Crystal  Symmetry  Theory  Result
barium zincate  P3121  ML-r2SCAN meta-GGA  mean linear thermal expansion at 300 K 9 ppm/K
Li3InO3  R-3  ML-r2SCAN meta-GGA  mean linear thermal expansion at 300 K 16 ppm/K
Sn2NiY  Cmcm  ML-r2SCAN meta-GGA  mean linear thermal expansion at 300 K 13 ppm/K
Ag3NiVHf  Pm-3m  ML-r2SCAN, quasi-harmonic to first order  mean linear thermal expansion at 300 K by r2SCAN 13 10⁻⁶/K